Note: every value here is a machine-learned estimate of the named method's result; none was calculated or measured. Some random noise has been added.

The entry for Ni(111) bonded to N-ended ε-TaN-type TaN(11-21) with an amount of C equivalent to 3/4 ML in between (remark: not checked against measurements) records the surrogate r2SCAN relaxed work of adhesion as 2.0 J/m2.
Evaluating the interfacial work of separation for TiN(110) (rock salt structure) covered first with C at a dose of 4.0e14 cm^-2 and then with Ag(001) (remark: not checked against measurements) with surrogate r2SCAN gives 1.8 J/m2.
Applied to the Mo(110)/Pd-ended PdCoO2(0001) (delafossite structure) boundary decorated with 13.1 Cl atoms per square nanometre (remark: not checked against measurements), surrogate r2SCAN gives the impurity-modified work of separation as 1.8 J/m2.
The relaxed interfacial work of separation for a layer of Sn(100) on a substrate of Mo-ended CuAl2-type Mo2B(001) with S at 8.7 atoms per nm² sandwiched between them (remark: this method has passed no lab check, and failed one on pairs that react), according to surrogate r2SCAN+rVV10, is 0.5 J/m2.
For Cr(110) bonded to VN(110) (rock salt structure) with 5.6 atoms of C per square nanometre in between (remark: not checked against measurements), the relaxed work of adhesion at the surrogate r2SCAN level of theory is 3.28 J/m2.
Evaluating the relaxed adhesion energy (work per area to split the interface, minimized over which surface keeps the impurity) for Ni(111) on bismite-type Bi2O3(-101) with a sheet density of 8.3e14 Cr atoms per cm² where the two meet (remark: this method failed a lab check: a work of adhesion's change between two substrates) with surrogate r2SCAN+rVV10 gives 2.45 J/m².
For a film of Sb(0001) on Sc2O3(110) (bixbyite structure) with Ti at a coverage of 1.75 ML at the interface (remark: not checked against measurements), the work of separation (relaxed, with the impurity staying on whichever surface gives the lower energy) expected from surrogate r2SCAN is about 0.14 J/m².
Surrogate r2SCAN predicts the relaxed film-substrate work of separation for an interface holding a sheet density of 5.2e14 N atoms per cm² between La(001) and A-type sesquioxide-type La2O3(0001) (remark: not checked against measurements) to be about 1.1 J/m2.
